Hf3Te2 (space group I4/mmm), (001) surface; ML-RPBE; RPBE adsorption energy of H 0.6 eV
YMgCu4 (311) surface (space group F-43m, cubic); ML-r2SCAN; hydrogen adsorption energy calculated with the r²SCAN functional -0.8 eV
TiPt9In2 (113) surface (space group P4/mmm, tetragonal); an ML model of the study of adsorption in HSE06+D4 (starting from r2SCAN's structures); E_ads of CO (HSE06+D4) -2.2 eV
strontium lanthanum gallate (001) surface (space group P212121, orthorhombic); ML-BEEF-vdW, on RPBE's structures; BEEF-vdW carbon adsorption energy E_ads 4.4 eV